ML-r²SCAN+rVV10 gives Pd(C2H8N2)(C2O4) (C2/m) a widest phonon gap of 1303 cm-1.

ML-r²SCAN+U predicts that CrAlCaO4 (Imma) has a widest phonon gap of 0 cm-1.

ML-r²SCAN+rVV10 predicts that K6O2IN (P1) has a widest phonon gap of 522 cm-1.

ML-r²SCAN predicts that C2H8N6O2 (Pna21) has a widest phonon gap of 1265 cm-1.

ML-r²SCAN predicts that YHf2Ga2AsPd9 (I4/mcm) has a widest phonon gap of 6 cm-1.

ML-r²SCAN predicts that ZnSe2O5 (C2/c) has a widest phonon gap of 82 cm-1.

ML-r²SCAN+rVV10 predicts that CrZn4Te3Se2 (C2/m) has a widest phonon gap of 13 cm-1.

ML-r²SCAN+rVV10 predicts that Hg3Cs2S4 (Ibam) has a widest phonon gap of 76 cm-1.

ML-r²SCAN+U predicts that Sc3O4 (Pbcm) has a widest phonon gap of 2 cm-1.

ML-r²SCAN predicts that ULi4O5 (I4/m) has a widest phonon gap of 0 cm-1.

ML-r²SCAN+rVV10 gives ThHTeI (R3m) a widest phonon gap of 556 cm-1.

ML-r²SCAN+rVV10 gives Ag2GaAlS4 (I41/a) a widest phonon gap of 53 cm-1.

ML-r²SCAN+rVV10 predicts that WNbSe4 (P-6) has a widest phonon gap of 6 cm-1.

ML-r²SCAN gives Hf2SnC (P63/mmc) a widest phonon gap of 284 cm-1.

ML-r²SCAN+U predicts that SrBe2FeAs3O12 (Imma) has a widest phonon gap of 89 cm-1.

ML-r²SCAN+U predicts that ordered In0.5Ga0.5F3 (R-3) has a widest phonon gap of 47 cm-1.

ML-r²SCAN+rVV10 predicts that K2SiTe3 (P-1) has a widest phonon gap of 109 cm-1.

ML-r²SCAN gives MnLi2O3 (Cmc21) a widest phonon gap of 15 cm-1.

ML-r²SCAN predicts that SeS3 (R-3c) has a widest phonon gap of 84 cm-1.

ML-r²SCAN+rVV10 predicts that RbCsS (P4/nmm) has a widest phonon gap of 18 cm-1.

ML-r²SCAN gives Co2As (P-4) a widest phonon gap of 0 cm-1.

ML-r²SCAN predicts that PtSrSeO6 (C2/m) has a widest phonon gap of 64 cm-1.

ML-r²SCAN gives OsCs3N3 (P-1) a widest phonon gap of 495 cm-1.

ML-r²SCAN+U predicts that FeRbNa2F6 (Fm-3m) has a widest phonon gap of 66 cm-1.

ML-r²SCAN+U gives BaAl2MoO6 (C2/c) a widest phonon gap of 31 cm-1.

ML-r²SCAN+rVV10 predicts that HfPt2S6 (P21/m) has a widest phonon gap of 29 cm-1.

ML-r²SCAN+rVV10 gives La2CBr2 (R-3m) a widest phonon gap of 41 cm-1.

ML-r²SCAN+rVV10 gives K6O2ICl (P4/mmm) a widest phonon gap of 18 cm-1.

ML-r²SCAN gives FeMnMoGe (P-1) a widest phonon gap of 0 cm-1.

ML-r²SCAN gives HgAg2ZrS4 (Fmmm) a widest phonon gap of 23 cm-1.

ML-r²SCAN+U predicts that Ni2Cr4Mn3O12 (Fd-3m) has a widest phonon gap of 9 cm-1.

ML-r²SCAN predicts that ZrLa10Sr2F38 (P-1) has a widest phonon gap of 12 cm-1.